Estimates, from a fitted model

For each compound: ML-estimated elastic constant C12 [GPa]; ML-estimated temperature of fusion [K]; ML-estimated room-temperature thermal conductivity [W m⁻¹ K⁻¹]; ML-estimated Young modulus [GPa]
Al12Zr: 47 1093 37 118
Hf0.8Cr0.2: 73 1768 5.5 127
Fe0.9Ni0.1: 130 1644 54 182
YCeO3: 90 2538 3.2 168
TlAs: 38 714 3.9 51
Ni0.74Cr0.26: 150 1567 34 248
W3Si: 170 2767 35 413
Cd8EuTe6SeS2: 34 1246 1.0 38.8
Fe2.925Mg0.0041Ca0.077Cd0.069Al1.9Ge3O12: 120 1661 3.9 215
LaMn2B2Zn: 48 1492 3.9 176
KCsCl2: 7.9 924 1.4 21.8
Nd2MnO4: 110 2016 2.8 153
CsBaF3: 23 1282 1.5 42.0
Ta0.94Sc0.06Li: 47 1276 22 84
PdMoTi: 160 1758 26 188
Fe3Co2Ti3O12: 150 1703 3.8 183